Machine-learning estimates, not calculations

Q: What does ML-predicted HSE06 give for a complex of a H interstitial and a Mn interstitial in m-ZrO2 (remark: shallow levels aren't counted)?
A: The charge-state transition level (3+/2+) referenced to the VBM is 2.42 eV.

Task: estimate the surrogate HSE06 result for N on O's site next to P on Y's site in cubic Y2O3 (Ia-3) (remark: shallow levels aren't counted).
Answer: charge-state transition level (6+/5+) referenced to the VBM 0.48 eV

Q: What does surrogate HSE06 give for a complex of a Ni-on-Hf substitution and a Ta-on-Hf substitution in m-HfO2 (remark: shallow levels aren't counted)?
A: The charge-state transition level (1+/0) referenced to the VBM is 1.32 eV.

Q: What does ML-HSE06 give for C on Ga's site next to Ta on Ga's site in beta-Ga2O3 (C2/m) (remark: shallow levels aren't counted)?
A: The charge-state transition level (3+/2+) referenced to the VBM is 3.2 eV.

Task: estimate the ML-HSE06 result for a complex of a Cl-on-Si substitution and a P-on-C substitution in 4H-SiC (remark: shallow levels aren't counted).
Answer: charge-state transition level (3+/2+) referenced to the VBM 0.39 eV

Q: What does estimated HSE06 give for a complex of a Lu-on-Al substitution and an Y-on-Al substitution in alpha-Al2O3 (No. 167) (remark: shallow levels aren't counted)?
A: The charge-state transition level (1-/2-) referenced to the VBM is 8.03 eV.

Task: estimate the ML-predicted HSE06 result for a complex of an As-on-N substitution and an Al vacancy defect in AlN (remark: shallow levels aren't counted).
Answer: charge-state transition level (0/1-) referenced to the VBM 2.66 eV

Task: estimate the ML-predicted HSE06 result for a complex of F at a substitutional site and a Co interstitial in Si (remark: shallow levels aren't counted).
Answer: charge-state transition level (2+/1+) referenced to the VBM 0.17 eV

Task: estimate the surrogate HSE06 result for a complex of a C-on-La substitution and a Zn-on-Al substitution in rhombohedral AlLaO3 (remark: shallow levels aren't counted).
Answer: charge-state transition level (2+/1+) referenced to the VBM 0.44 eV

Q: What does ML-predicted HSE06 give for a complex of a Mo-on-In substitution and a C interstitial in bixbyite In2O3 (remark: shallow levels aren't counted)?
A: The charge-state transition level (1+/0) referenced to the VBM is 2.43 eV.

Q: What does surrogate HSE06 give for Cu on Mo's site next to Mg on Mo's site in 2H-MoS2 (P63/mmc) (remark: shallow levels aren't counted)?
A: The charge-state transition level (2-/3-) referenced to the VBM is 1.14 eV.

Task: estimate the ML-predicted HSE06 result for a complex of a Nb-on-Ga substitution and a Si-on-Ga substitution in GaAs (remark: shallow levels aren't counted).
Answer: charge-state transition level (3+/2+) referenced to the VBM 0.11 eV

Task: estimate the ML-estimated HSE06 result for a complex of a Ca-on-Sn substitution and a Ga-on-Sn substitution in cassiterite (SnO2) (remark: shallow levels aren't counted).
Answer: charge-state transition level (1-/2-) referenced to the VBM 1.51 eV

Task: estimate the ML-HSE06 result for a complex of Be at a substitutional site and Ni at a substitutional site in diamond (C) (remark: shallow levels aren't counted).
Answer: charge-state transition level (2+/1+) referenced to the VBM 0.37 eV

Q: What does ML-estimated HSE06 give for a complex of a Sb-on-Zn substitution and a Cr interstitial in zinc blende ZnS (remark: shallow levels aren't counted)?
A: The charge-state transition level (3+/2+) referenced to the VBM is 0.4 eV.

Q: What does surrogate HSE06 give for Al on Si's site next to interstitial H in alpha-quartz SiO2 (P3221) (remark: shallow levels aren't counted)?
A: The charge-state transition level (1+/0) referenced to the VBM is 0.15 eV.

Task: estimate the surrogate HSE06 result for a complex of a Cl-on-O substitution and a Ge-on-Ti substitution in rutile TiO2 (remark: shallow levels aren't counted).
Answer: charge-state transition level (3+/1+) referenced to the VBM 0.41 eV

Task: estimate the estimated HSE06 result for a complex of an In-on-B substitution and a Cu interstitial in h-BN (No. 194) (remark: shallow levels aren't counted).
Answer: charge-state transition level (0/1-) referenced to the VBM 4.01 eV

Task: estimate the ML-estimated HSE06 result for a complex of a F-on-N substitution and a Li interstitial in GaN (remark: shallow levels aren't counted).
Answer: charge-state transition level (3+/1+) referenced to the VBM 1.96 eV

Task: estimate the ML-HSE06 result for a complex of a C-on-Si substitution and a Sb-on-Si substitution in β-Si3N4 (No. 176) (remark: shallow levels aren't counted).
Answer: charge-state transition level (1-/3-) referenced to the VBM 4.41 eV

Task: estimate the estimated HSE06 result for I on O's site next to Li on In's site in InGaZnO4 (P2/m) (an ordered alloy) (remark: shallow levels aren't counted).
Answer: charge-state transition level (0/1-) referenced to the VBM 1.42 eV

Q: What does estimated HSE06 give for a complex of a N-on-O substitution and a Sb-on-Hf substitution in ZrHfO4 (No. 7) (an ordered alloy) (remark: shallow levels aren't counted)?
A: The charge-state transition level (6+/4+) referenced to the VBM is 0.91 eV.

Task: estimate the estimated HSE06 result for a complex of a Cl-on-F substitution and a K-on-Ca substitution in CaF2 (No. 225) (remark: shallow levels aren't counted).
Answer: charge-state transition level (1+/0) referenced to the VBM 1.8 eV

Q: What does ML-HSE06 give for a complex of a Li-on-Ge substitution and a Mn interstitial in rutile GeO2 (No. 136) (remark: shallow levels aren't counted)?
A: The charge-state transition level (2+/1+) referenced to the VBM is 1.15 eV.

Task: estimate the ML-predicted HSE06 result for a complex of a C-on-Mg substitution and an O antisite on the Mg site in MgO (remark: shallow levels aren't counted).
Answer: charge-state transition level (0/1-) referenced to the VBM 4.49 eV

Task: estimate the surrogate HSE06 result for a complex of an Al-on-Sn substitution and a P-on-Sn substitution in romarchite (SnO) (remark: shallow levels aren't counted).
Answer: charge-state transition level (2+/1+) referenced to the VBM 0.15 eV

Task: estimate the ML-HSE06 result for a complex of a W-on-Sc substitution and a Zr-on-Sc substitution in cubic Sc2O3 (No. 206) (remark: shallow levels aren't counted).
Answer: charge-state transition level (4+/3+) referenced to the VBM 2.11 eV

Task: estimate the surrogate HSE06 result for a complex of a C-on-As substitution and a Mg-on-B substitution in cubic BAs (remark: shallow levels aren't counted).
Answer: charge-state transition level (1-/2-) referenced to the VBM 0.47 eV